Estimates for ideal, clean interfaces

tetragonal Ti5Se4(110) on cubic Ge(111) / ML-predicted r2SCAN+rVV10 (remark: this method failed a lab check: work of separation) / work of separation (WoS) 1.07 J m⁻²
Cu(001) bonded to PbO(001) (litharge type) / ML-predicted r2SCAN+rVV10 (remark: this method failed a lab check: a work of adhesion's change between two substrates) / interfacial cleavage energy 0.85 J m⁻²
trigonal Ta2C(0001) on cubic ZrRu(111) / ML-predicted r2SCAN+rVV10 / work of separation (WoS) 4.86 J m⁻²
hexagonal MoN(11-20) on orthorhombic CrB(021) / ML-predicted r2SCAN+rVV10 / work of separation (WoS) 5.53 J m⁻²
Zn(0001) bonded to VSi-terminated V3Si(001) (A15 type) / ML-predicted r2SCAN+rVV10 (remark: this method has passed no lab check, and failed one on pairs that react) / interfacial cleavage energy 2.75 J m⁻²
cubic Pt(100) on cubic PdGa(100) / ML-predicted r2SCAN+rVV10 / work of separation (WoS) 3.67 J m⁻²
P63/mmc YCuO2(10-10) on Immm K2PtS2(011) / ML-predicted r2SCAN+rVV10 / work of separation (WoS) 0.59 J m⁻²
hexagonal NbAu2(10-10) on cubic Pd(111) / ML-predicted r2SCAN+rVV10 / work of separation (WoS) 5.14 J m⁻²
hexagonal V2GaC(0001) on cubic V3Si(100) / ML-predicted r2SCAN+rVV10 / work of separation (WoS) 4.91 J m⁻²
Pnma Ir3Si4(100) on P63/mmc Hf(10-10) / ML-predicted r2SCAN+rVV10 / work of separation (WoS) 4.41 J m⁻²
orthorhombic RuAs2(010) on orthorhombic TcP3(100) / ML-predicted r2SCAN+rVV10 / work of separation (WoS) 2.41 J m⁻²
hexagonal NiSb(10-11) on cubic NiO(100) / ML-predicted r2SCAN+rVV10 (remark: this method failed a lab check: work of separation) / work of separation (WoS) 1.49 J m⁻²